Learned estimates of DFT results (not calculations).

Compound, Symmetry, Theory, Result
Al4P3Te, I-42m, ML-r²SCAN, estimated band-gap energy 0.00 eV
Ca6TeSe5, R-3m, ML-r2SCAN and r2SCAN+rVV10, static k value 10.9